Estimates, from a fitted model

# ML-estimated bulk modulus B [GPa]; ML-estimated thermal conductivity k [W/(m K)]; ML-estimated energy of formation [eV/atom]; ML-estimated Debye θ [K]
P63/mmc ReIrCoFe 282, 25.9, -0.09, 400
Ti3Si0.9Ge0.1C2 183, 36.5, -0.90, 780
Rb3BrO4 22.3, 0.84, -1.21, 190
Fd-3m Ta4Co2Te 169, 4.36, -0.27, 250
Mg0.54Fe0.46O 158, 8.3, -2.36, 640
RuGe2 169, 6.1, -0.27, 440
monoclinic FeTeP (No. 14) 115, 9.5, -0.32, 490
P63mc Ga4SiC4 155, 10.1, 0.07, 590